Rh with Al in solid solution (450 K); ML-r²SCAN; free energy of segregation to grain boundaries -0.19 eV